{"compound": "AlGaN2(000-1)/La2Ni3 interface", "method": "ML-r2SCAN with HSE06 band edges", "remark": "this method failed a lab check", "E_c − E_F at the interface [eV]": 2.09}
{"compound": "orthorhombic Al4CaO7", "space_group": "Cmcm", "method": "ML-DFT-r2SCAN", "m_h* [m_e]": 2.61}
{"compound": "tetragonal Zn4Au3PdCa2", "space_group": "P-4m2", "system": "(001) surface", "method": "ML-RPBE", "E_ads(H) from RPBE [eV]": 0.06}
{"compound": "a-Al2O3–crystalline NbTc interface, interfacial oxygen 4.5 nm⁻²", "method": "ML-DFT-r2SCAN", "remark": "a learned potential made the glass; this method failed a lab check", "gate electrode EWF [eV]": 4.40}
{"compound": "orthorhombic Al2Ba3N4", "space_group": "Pnna", "system": "(111) surface", "method": "ML-r2SCAN+rVV10", "γ_surf [J m-2]": 0.90}
{"compound": "cubic MgSe", "space_group": "F-43m", "system": "(110) surface, from the bulk band edges", "method": "ML-r2SCAN+rVV10", "valence band maximum below the vacuum level [eV]": 6.59}
{"compound": "a-HfO2–Zr3Cd interface, interfacial oxygen 2 nm⁻²", "method": "ML-DFT-r2SCAN", "remark": "a learned potential made the glass; this method failed a lab check", "gate electrode EWF [eV]": 3.56}
{"compound": "monoclinic Ru3Ni8CoCa6", "space_group": "C2", "method": "ML-DFT-r2SCAN", "ΔE_f [eV per atom]": -0.06}
{"compound": "CsKPdC2", "space_group": "P41212", "system": "(201) surface", "method": "ML-DFT-r2SCAN", "γ_surf [J m-2]": 0.37}
{"compound": "tetragonal ordered Ge0.125Si0.875C", "space_group": "P-4m2", "method": "ML-DFT-r2SCAN", "m_h* [m_e]": 0.72}
{"compound": "monoclinic Ga2SrC2O8", "space_group": "P21/c", "method": "ML-DFT-r2SCAN", "electron effective mass [m_e]": 0.62}
{"compound": "InP(110)/V2B3 interface", "method": "ML-r2SCAN with HSE06 band edges", "remark": "this method failed a lab check", "E_c − E_F at the interface [eV]": 0.26}
{"compound": "tetragonal ZnP2", "space_group": "P43212", "system": "P-site Ge", "method": "ML-DD-RSH-CAM", "remark": "further charges may be stable", "transition level ε(0/−1) measured from the VBM [eV]": 0.92}
{"compound": "amorphous hafnium tin silicon oxide (Hf0.46Sn0.42Si0.12O2)", "method": "ML-r2SCAN+rVV10", "remark": "a learned potential made the glass", "E-modulus [GPa]": 126}
{"compound": "monoclinic Bi3SbS6", "space_group": "P21/m", "system": "S vacancy defect, in the growth that favours it most", "method": "ML-r2SCAN+rVV10 with HSE06 band edges", "remark": "further charges may be stable", "midgap formation energy [eV]": 0.21}
{"compound": "monoclinic ordered ZnSi0.5Sn0.5Ag2Se4", "space_group": "Pm", "method": "ML-DFT-r2SCAN", "high-frequency relative permittivity": 7.82}
{"compound": "Pm-3m CuAu3(111) on P63/mmc Na3As(0001)", "method": "ML-r2SCAN+rVV10 with HSE06 band edges", "remark": "this method failed a lab check", "E_c − E_F at the interface [eV]": 0.06}
{"compound": "UAs2S7", "space_group": "Fddd", "system": "(111) surface", "method": "ML-r2SCAN+rVV10", "γ_surf [J m-2]": 0.25}
{"compound": "Pnma CaSc2O4(001) on P63/mmc MoTe2(0001), fit 2", "method": "ML-r2SCAN+rVV10 with HSE06 band edges", "valence-band edge of CaSc2O4 above that of MoTe2 [eV]": -1.70}
{"compound": "orthorhombic AuRuCa4N", "space_group": "Cmcm", "method": "ML-DFT-r2SCAN", "ΔE_f [eV per atom]": -0.57}
{"compound": "monoclinic GaPdSr2", "space_group": "P21/m", "method": "ML-DFT-r2SCAN", "incompressibility [GPa]": 34.6}
{"compound": "tetragonal CdRuY2", "space_group": "P4/mmm", "system": "(102) surface", "method": "ML-DFT-r2SCAN", "vacuum work function [eV]": 3.49}
{"compound": "P63mc PbI2(0001) [4H polytype] on I-42d CuGaSe2(101)", "method": "ML-r2SCAN+rVV10 with HSE06 band edges", "valence-band edge of PbI2 above that of CuGaSe2 [eV]": -1.22}
{"compound": "CaLa4Cu6S10", "space_group": "P-1", "method": "ML-r2SCAN and r2SCAN+rVV10", "static k value": 17.4}